Ca2NiOsN6 (C2/m) | ML-hybrid DFT (HSE06) | predicted band gap: 0.8 eV
CoSr3Sb2O9 (No. 12) | ML-r2SCAN+U | formation energy: -2.4 eV per atom
Sc2Cr3O12 (scandium chromium oxide) (No. 60), hydrogen interstitial (H_i) | an ML model of the study of a defect (r2SCAN, against HSE06's band edges) (remark: further charges may be stable) | defect's formation energy in mid-gap, under the growth that favours it: -0.2 eV
GaSb (110) covered by VNi2Ga | ML-DFT (r2SCAN) | interface energy: 0.7 J/m²
Na2MgSnS4 (sodium magnesium tin sulfide) (No. 82), (110) surface | ML-r2SCAN+rVV10 | ionization energy: 5.8 eV
Zn4Nb3LiBa3Ge3O21 (No. 15) | ML-DFT (r2SCAN) | hole mass: 5 m_e
Fm-3m SnTe(110) on Cm ScAl3N4(010) [wurtzite (11-20)] | ML-r2SCAN+rVV10 with HSE06 band edges | valence offset (film less substrate): 2.7 eV
a-SiO2/a-HfO2 (oxide layer: 50% Nd + 50% Th) | ML-DFT (r2SCAN) (remark: a learned potential made the glass; this method failed a lab check; the HfO2 is largely crystalline) | threshold shift: -0.47 V